ML estimates for real and hypothetical materials

* Ag2H2SeSr2Te (No. 99): ML-r2SCAN meta-GGA largest thickness coupling k2 0.08 %
* Mg2O8Si3 (No. 186): ML-r2SCAN+U and HSE06 largest thickness coupling k2 0.50 %
* AlIn2NiO6 (No. 146): ML-r2SCAN+U and HSE06 largest thickness coupling k2 5.57 %
* F13In3SbTl (No. 8): ML-r2SCAN meta-GGA largest thickness coupling k2 5.38 %
* Ag2S3Sc2Se (No. 8): ML-r2SCAN meta-GGA largest thickness coupling k2 0.36 %
* CMn3Ni4O15Sc3 (No. 173): ML-r2SCAN+U and HSE06 largest thickness coupling k2 0.32 %
* MgO6ZnZr2 (No. 146): ML-r2SCAN meta-GGA largest thickness coupling k2 1.08 %
* B6F2O11Sr3 (No. 4): ML-r2SCAN meta-GGA largest thickness coupling k2 0.74 %
* BaMn2(PO4)2 (C2): ML-PBEsol+U largest thickness coupling k2 0.92 %
* Pb4Zr3GeO12 (P1): ML-r2SCAN meta-GGA largest thickness coupling k2 29.15 %
* ZnSiAsP (Cc): ML-r2SCAN meta-GGA largest thickness coupling k2 0.12 %
* Sr3Cr3NbSi2O14 (P31): ML-r2SCAN+U and HSE06 largest thickness coupling k2 1.32 %
* MoO6Pb2 (No. 121): ML-r2SCAN and HSE06 largest thickness coupling k2 2.05 %
* Na3Se4V (No. 215): ML-r2SCAN+rVV10 and r2SCAN largest thickness coupling k2 4.37 %
* Ba5Ga4Te4S7 (Imm2): ML-r2SCAN+rVV10 and r2SCAN largest thickness coupling k2 0.68 %
* langasite-type Ga5La3O14Zr: ML-r2SCAN meta-GGA largest thickness coupling k2 0.17 %